Rough figures, taken from calculations and perturbed at random.

Our approximate r²SCAN+rVV10 with HSE06 band edges estimate of the valence band lineup (Cr2O3 measured from HfGeO4) for a Cr2O3(10-11)/HfGeO4(001) stack is 1.91 eV.
In approximate r²SCAN+rVV10 with HSE06 band edges, the valence band lineup (GaAs measured from SrUO4) associated with a GaAs(111)B/SrUO4(01-12) stack is about 3.35 eV.
In the approximate r²SCAN+rVV10 with HSE06 band edges description of a Mg3Sb2(0001)/Si(111) stack, the valence band lineup (Mg3Sb2 measured from Si) is about 0.31 eV.
Entry for a GdGaO3(110)/TiO2(101) [P42/mnm] stack (remark: 4f levels left out): approximate r²SCAN+rVV10 with HSE06 band edges valence band lineup (GdGaO3 measured from TiO2) = about -1.70 eV.
The value we adopt for the approximate r²SCAN+rVV10 with HSE06 band edges valence band lineup (HgF2 measured from PtAs2) of a HgF2(100)/PtAs2(100) stack is -2.10 eV.
This section concerns an orthorhombic perovskite BaTiO3(100)/CaSe(100) stack, whose valence band lineup (BaTiO3 measured from CaSe) in approximate r²SCAN+rVV10 with HSE06 band edges is about -2.4 eV.
System: a Fe2O3(0001)/SrCaSn(001) stack; functional: approximate r²SCAN+rVV10 with HSE06 band edges; valence band lineup (Fe2O3 measured from SrCaSn): -2.21 eV.
Approximate r²SCAN+rVV10 with HSE06 band edges | a BaCeO3(010)/ZnAl2Te4(100) stack | valence band lineup (BaCeO3 measured from ZnAl2Te4) | 1.1 eV
